Estimates for ideal, clean interfaces

Task: estimate the surrogate r2SCAN+rVV10 result for a Pd(001)/OsB2(110) stack (remark: this method has passed no lab check, and failed one on pairs that react).
Answer: W_sep 4.1 J/m^2